Estimates, from a fitted model

Near room temperature, the ML-estimated unit-cell parameter a of CuLiK<sub>2</sub>F<sub>6</sub> [Fm-3m] is 5.306 angstroms. AgCoSe<sub>2</sub> (P-42c)? ML-estimated lattice constant is 5.968 angstroms. Using Cd2As (space group I4/mmm)? Its ML-estimated a lattice parameter is 6.83 Å.